{"formula": "Tl2Pt3SnS6", "sg": "P-3m1", "xc": "ML-hybrid DFT (HSE06)", "electronic dielectric constant": 9}
{"formula": "RbPaOSe2", "sg": "P21/m", "xc": "ML-hybrid DFT (HSE06)", "electronic dielectric constant": 4.5}
{"formula": "RbNbSe2", "sg": "R3m", "xc": "ML-hybrid DFT (HSE06)", "electronic dielectric constant": 10}
{"formula": "monoclinic Al₃CdSb₈As", "sg": "P2/c", "xc": "ML-hybrid DFT (HSE06)", "electronic dielectric constant": 12}
{"formula": "monoclinic TeS₂", "sg": "C2", "xc": "ML-hybrid DFT (HSE06)", "electronic dielectric constant": 8.0}
{"formula": "Ni3La7O13Cl", "sg": "Pm", "xc": "ML-r2SCAN+U and HSE06", "electronic dielectric constant": 4.4}
{"formula": "Ca4MgHgGe2S8", "sg": "P-1", "xc": "ML-DFT (r2SCAN)", "ion-clamped dielectric constant (r²SCAN)": 6.2}
{"formula": "BaSrSi3O8", "sg": "P1", "xc": "ML-DFT (r2SCAN)", "electronic dielectric constant": 2.7}
{"formula": "orthorhombic CsAlGeO₄", "sg": "Pmn2₁", "xc": "ML-DFT (r2SCAN)", "ion-clamped dielectric constant (r²SCAN)": 2.6}
{"formula": "monoclinic Ba₉Sr₃Hf₁₆N₄O₃₈", "sg": "C2/m", "xc": "ML-r2SCANh", "electronic dielectric constant": 4.2}
{"formula": "trirutile Fe₂TeO₆", "xc": "ML-r2SCAN+U and HSE06", "electronic dielectric constant": 5.0}
{"formula": "triclinic Hf₃TiNb₄O₁₂N₄", "sg": "P1", "xc": "ML-hybrid DFT (HSE06)", "electronic dielectric constant": 6.1}
{"formula": "monoclinic Fr₂BaNb₂O₇", "sg": "C2/m", "xc": "ML-r2SCAN and PBEsol+U", "electronic dielectric constant": 4.6}
{"formula": "Bi2Ge4O11", "sg": "C2/c", "xc": "ML-r2SCANh", "electronic dielectric constant": 3.6}
{"formula": "tetragonal SrAl₂Te₄", "sg": "I422", "xc": "ML-r2SCAN and r2SCAN+rVV10", "electronic dielectric constant": 6.7}
{"formula": "monoclinic Pb₇CuZr₈O₂₄", "sg": "C2", "xc": "ML-DFT (r2SCAN)", "ion-clamped dielectric constant (r²SCAN)": 5.6}
{"formula": "rhombohedral Cu₃Mg₂SbO₆", "sg": "R3̄c", "xc": "ML-DFT (r2SCAN)", "ion-clamped dielectric constant (r²SCAN)": 4.8}
{"formula": "tetragonal LiCaSbSiO₆", "sg": "P4₂/n", "xc": "ML-hybrid DFT (HSE06)", "electronic dielectric constant": 3.3}
{"formula": "orthorhombic Mg₇GeN₆", "sg": "Pbcn", "xc": "ML-hybrid DFT (HSE06)", "electronic dielectric constant": 4.8}
{"formula": "hexagonal BaZrMn₃O₉", "sg": "P6̄c2", "xc": "ML-DFT (r2SCAN)", "electronic dielectric constant": 5.3}
{"formula": "rhombohedral Sc₂GaO₄", "sg": "R3m", "xc": "ML-DFT (r2SCAN)", "electronic dielectric constant": 4.6}
{"formula": "monoclinic Ba₂YInI₂F₇", "sg": "C2/m", "xc": "ML-r2SCAN and HSE06", "electronic dielectric constant": 3.1}
{"formula": "monoclinic Ta₆Ga₂Ni₃O₂₀", "sg": "Cm", "xc": "ML-hybrid DFT (HSE06)", "electronic dielectric constant": 4.8}
{"formula": "HfTaCrO6", "sg": "P42nm", "xc": "ML-r2SCAN+U and HSE06", "electronic dielectric constant": 4.7}